Estimates from a network trained on simulations for materials that may not exist (not first-principles results).

When Ti8OBr4 (#115) is calculated with ML-r²SCAN (remark: without LO-TO splitting), the ω_max(Γ) is 476 cm⁻¹.
When ZrTi2O6 (#8) is calculated with ML-r²SCAN (remark: without LO-TO splitting), the ω_max(Γ) is 826 cm⁻¹.
We ran ML-r²SCAN on Sr2NiC2OS6 (#2) (remark: without LO-TO splitting) and found that its ω_max(Γ) is 1555 cm⁻¹.
We ran ML-r²SCAN on SiSnAs4Se14 (#2) (remark: without LO-TO splitting) and found that its ω_max(Γ) is 398 cm⁻¹.
We ran ML-HSEsol on CeAg2Br8 (#12) (remark: without LO-TO splitting) and found that its ω_max(Γ) is 234 cm⁻¹.
We ran ML-r²SCAN on Ca2LaDy6 (#174) (remark: without LO-TO splitting) and found that its ω_max(Γ) is 148 cm⁻¹.
When Ba(C3)2 (#70) is calculated with ML-r2SCANh (remark: without LO-TO splitting), the ω_max(Γ) is 1558 cm⁻¹.
When sodium cuprate(III) (#63) is calculated with ML-r2SCAN+U (remark: without LO-TO splitting), the ω_max(Γ) is 691 cm⁻¹.
When Sr3Ti2Br2O12 (#9) is calculated with ML-r2SCANh (remark: without LO-TO splitting), the ω_max(Γ) is 877 cm⁻¹.
We ran ML-r2SCAN+rVV10 on V2WO7 (#44) (remark: without LO-TO splitting) and found that its ω_max(Γ) is 935 cm⁻¹.
When Cu2CdSiP4 (Pc) is calculated with ML-r²SCAN (remark: without LO-TO splitting), the ω_max(Γ) is 488 cm⁻¹.
We ran ML-r2SCAN+rVV10 on Ba2InGa3Te10 (#36) (remark: without LO-TO splitting) and found that its ω_max(Γ) is 237 cm⁻¹.